Surrogate-model predictions

ML-r2SCAN+rVV10 gives the cubic Ta3Al2C(110)/tetragonal InGaAs2(100) [zincblende (110)] interface (remark: this method failed a lab check: work of separation) an interfacial work of separation of 2.18 J m-2. ML-r2SCAN+rVV10 gives Fm-3m ScB12(110) on Pbca HfO2(010) (remark: this method failed a lab check: work of separation) an interfacial work of separation of 2.6 J m-2. ML-r2SCAN+rVV10 gives the bcc Cr(111)/tetragonal NbPd3(101) interface an interfacial work of separation of 4.8 J m-2. ML-r2SCAN+rVV10 gives an Os(0001) coating on monoclinic tungsten trioxide-structured WO3(−101) (remark: this method failed a lab check: a work of adhesion's change between two substrates) an interfacial work of separation of 0.92 J m-2.